Surrogate-model predictions

| crystal | symmetry | case | method | stabilization energy of the pair in Cu_i(-1) + Cu_i(-1) → Cu_i–Cu_i(-2) [eV] |
|---|---|---|---|---|
| alpha-quartz SiO2 | P3221 | Cu interstitial immediately neighbouring one Cu atom in an interstitial position | ML-predicted HSE06 | 0.05 |